Surrogate-model predictions

- diamond cubic Si in Fd-3m, Ag on Si's site next to interstitial Cr: ML-estimated HSE06 binding energy (positive if they attract) (Ag_Si(-2) + Cr_i(+1) → Ag_Si–Cr_i(-1)) 1.64 eV
- monoclinic ZrO2, Se_O substitution next to a Zn atom occupying a Zr site: ML-HSE06 binding energy of the 0 complex 2.25 eV
- monoclinic HfO2, Ag_Hf-Sc_Hf pair: ML-estimated HSE06 binding energy associated with Ag_Hf(0) + Sc_Hf(-1) → Ag_Hf–Sc_Hf(-1) 0.46 eV
- 3C-SiC, complex of substitutional beryllium on the silicon sublattice and nitrogen substituting for carbon: ML-HSE06 energy gain upon Be_Si(-1) + N_C(+1) → Be_Si–N_C(0) 1.17 eV